cubic As3 Mg6 Sb1 [Ia-3], iron at the magnesium position | ML-HSE06 (remark: further charges may be stable) | trap level Et − Ev (0/+1): 0.31 eV
W2C(010) [Pbcn] on NaYS2(0001) [R-3m] | ML-r²SCAN+rVV10 with HSE06 band edges (remark: this method failed a lab check) | n-type Schottky barrier: 0.80 eV